Y3SnPt7Se9O7 (P3m1) was studied in ML-hybrid DFT (HSE06), where its estimated energy band gap equals 0.00 eV.